Machine-learning estimates, not calculations

P6/mmm magnesium diboride (10-11)/Cmc21 tungsten diphosphide (021) | estimated r²SCAN+rVV10 | separation work 1.79 J/m^2
C2/m tantalum diantimonide (20-1)/Fm-3m lead selenide (110) | estimated r²SCAN+rVV10 (remark: this method failed a lab check: work of separation) | separation work 0.65 J/m^2
Pm-3n trivanadium silicide (110)/Fm-3m platinum(110) | estimated r²SCAN+rVV10 | separation work 6.98 J/m^2
R-3m GST124(0001)/P-3m1 calcium iodide (0001) | estimated r²SCAN+rVV10 | separation work 0.21 J/m^2
Pnma IrGe(001) on Pbca PdSe2(001) | estimated r²SCAN+rVV10 (remark: this method failed a lab check: work of separation) | separation work 1.19 J/m^2
Fddd scandium(III) telluride (001)/Cmc21 strontium pyroniobate (010) | estimated r²SCAN+rVV10 | separation work 0.76 J/m^2
boron nitride (0001) (layered boron nitride structure)/lead(111) interface | estimated r²SCAN+rVV10 (remark: this method failed its lab check) | ideal work of separation (W_sep) 0.32 J/m^2
titanium disilicide (111) (C54 structure)/lead(111) interface | estimated r²SCAN+rVV10 (remark: this method has passed no lab check, and failed one on pairs that react) | ideal work of separation (W_sep) 0.97 J/m^2
R-3m Sb2Te2Se(0001) on P-62m CaAgP(10-10) | estimated r²SCAN+rVV10 | separation work 0.78 J/m^2
lanthanum aluminate (10−10) (rhombohedral perovskite type)/potassium(110) interface | estimated r²SCAN+rVV10 (remark: this method failed a lab check: a work of adhesion's change between two substrates) | ideal work of separation (W_sep) 0.53 J/m^2
P-3m1 Ni2In3(01-11)/Pm-3m MgPd(110) | estimated r²SCAN+rVV10 | separation work 2.01 J/m^2
P-1 HZO(001) [baddeleyite (001)]/Pnma lanthanum borate (101) | estimated r²SCAN+rVV10 | separation work 1.53 J/m^2
R-3m strontium nitride iodide (11-20)/Pnma dicalcium silicide (001) | estimated r²SCAN+rVV10 | separation work 0.82 J/m^2
I4/m Ta4N5(001)/I41/a hafnium germanate (001) | estimated r²SCAN+rVV10 (remark: this method failed a lab check: work of separation) | separation work 2.16 J/m^2
Cmcm thallium iodide (001)/Fm-3m yttrium nitride (100) | estimated r²SCAN+rVV10 | separation work 0.47 J/m^2
P63/mcm Zr5Ge3(10-10)/P63/mmc Ti2AlC(0001) | estimated r²SCAN+rVV10 | separation work 3.98 J/m^2
Fe(110) on N-ended Ta2N(11−21) (ε-Fe2N structure) | estimated r²SCAN+rVV10 (remark: this method has passed no lab check, and failed one on pairs that react) | ideal work of separation (W_sep) 3.25 J/m^2
Pnma Pt3Ge2(101)/I41/a calcium tungstate (112) | estimated r²SCAN+rVV10 (remark: this method failed a lab check: work of separation) | separation work 0.46 J/m^2
Fm-3m nickel(100)/P63/mcm pentatitanium trisilicide (10-11) | estimated r²SCAN+rVV10 | separation work 4.62 J/m^2
P63/m Nb3Te4(10-10)/P63/mmc nickel arsenide (10-10) | estimated r²SCAN+rVV10 | separation work 1.22 J/m^2
P4/mmm TiAlN2(001) [rock salt (100)]/Pnma Ba3GeO(010) | estimated r²SCAN+rVV10 (remark: this method failed a lab check: work of separation) | separation work 0.82 J/m^2
P63/mmc Mg(0001) on Pm-3m VRh3(100) | estimated r²SCAN+rVV10 | separation work 3.51 J/m^2
I4/mcm Hf2Ge(112)/Pm-3m HoTl(110) | estimated r²SCAN+rVV10 | separation work 2.71 J/m^2
P-3m1 HfTe2(0001) on Fmmm Rb2P3(111) | estimated r²SCAN+rVV10 (remark: this method failed a lab check: work of separation) | separation work 0.46 J/m^2
P-6m2 tantalum nitride (10-10)/Pm-3m LaPd3(100) | estimated r²SCAN+rVV10 | separation work 2.57 J/m^2
I4/m Nb5Te4(100)/P213 cobalt monosilicide (110) | estimated r²SCAN+rVV10 | separation work 0.88 J/m^2
Pnma Ru2Si(010) on P6/mmm TiB2(0001) | estimated r²SCAN+rVV10 | separation work 6.04 J/m^2
Imm2 copper germanium telluride (121)/P63/m Nb3Te4(10-10) | estimated r²SCAN+rVV10 | separation work 0.93 J/m^2
Pnnm Ti2Se(010)/P42/mnm molybdenum dioxide (101) | estimated r²SCAN+rVV10 | separation work 2.68 J/m^2
P6/mmm yttrium disilicide (11-20)/Pbam Y4C5(100) | estimated r²SCAN+rVV10 | separation work 1.23 J/m^2
Pnma Ni2Si(100) on I23 Bi12GeO20(100) | estimated r²SCAN+rVV10 (remark: this method failed a lab check: work of separation) | separation work 1.25 J/m^2
I41/amd tungsten monoboride (001)/F-43m cadmium telluride (100) | estimated r²SCAN+rVV10 (remark: this method failed a lab check: work of separation) | separation work 1.25 J/m^2